# ML estimates for real and hypothetical materials

Q: What does ML-r²SCAN+rVV10 give for Nd2Se3 (space group Pnma)?
A: The valence band DOS mass is 0.9 m_0.

Q: What does ML-r²SCAN give for orthorhombic SmNiSn (space group Pnma)?
A: The absorptive part ε2 of the interband dielectric function averaged from 800 to 2500 nm is 23.

Q: What does ML-r²SCAN give for rhombohedral SrPd4ZnSn2 (space group R-3m)?
A: The colour parameter L* is 81.

Q: What does ML-r²SCAN give for cubic YCd (space group Pm-3m)?
A: The interband ε2 at 1 eV is 12.

Q: What does ML-r²SCAN give for Sr2Ta3Ge (space group Fmmm)?
A: The interband ε2 at 2 eV is 15.

Task: estimate the ML-r²SCAN result for monoclinic MgHfGe3O9 (space group C2/c).
Answer: largest ωLO among the polar modes 938 cm-1

Task: estimate the ML-r²SCAN result for Hf3ScAs4Bi (space group P3m1).
Answer: N(EF) 0.23 per eV per atom

Task: estimate the ML-r²SCAN result for BiFeS3 (space group R3c).
Answer: average longitudinal optical (LO) phonon energy 29 meV

Q: What does ML-r²SCAN give for Ca3Al2Si3O12 (space group Ia-3d)?
A: The transverse acoustic velocity is 5.4 km s⁻¹.

Q: What does ML-r²SCAN+U give for AlTi2O4 (space group P21/c)?
A: The estimated lowest direct bandgap is 0.9 eV.

Q: What does ML-r²SCAN give for monoclinic La2CaTiO6(10-1) (space group P2_1/c)?
A: The estimated surface band gap is 3.5 eV.

Task: estimate the ML-r²SCAN shifted to the HSE06 gap result for monoclinic CaZr2TaAlTeO12 (space group Cc).
Answer: estimated blueshift of the absorption onset from the bandgap 0.38 eV

Q: What does ML-r²SCAN+rVV10 shifted to the HSE06 gap give for monoclinic Na2CdAsH (space group P2_1/m)?
A: The Δn (long-wavelength limit) is 0.4.

Q: What does ML-r²SCAN give for orthorhombic RaBe2Si2O7 (space group Pmn2_1) (temperature: 300 K)?
A: The percentage contribution of four-phonon processes to the scattering of heat-carrying phonons is 6.

Q: What does ML-r²SCAN+U shifted to the HSE06 gap give for triclinic MgAl2MnO6 (space group P1)?
A: The estimated blueshift of the absorption onset from the bandgap is 0.09 eV.

Q: What does ML-r²SCAN give for HfRu3Sb8 (space group P3m1)?
A: The density of states at the Fermi energy including spin-orbit interaction is 0.23 per eV per atom.